Estimated by a model fitted to DFT

Crystal	System	Functional	Result
4H-SiC	Cd_Si bound to a nearest-neighbour Si vacancy [-4]	ML-predicted r2SCAN	migration energy 3.63 eV
ZrO2	Sc substituting Zr and migrating via a Zr vacancy in the -5 charge state, tetragonal	estimated r2SCAN	migration enthalpy 2.93 eV